Machine-learning estimates, not calculations

Task: estimate the estimated r2SCAN+rVV10 result for Pt(111) on C49-structured TiSi2(111) (remark: this method has passed no lab check, and failed one on pairs that react).
Answer: work of separation W_sep 4.24 J/m2

Q: What does estimated r2SCAN+rVV10 give for an AlGaN2(010) [wurtzite (10-10)]/Fe2O3(10-11) stack?
A: The work of separation W_sep is 1.76 J/m2.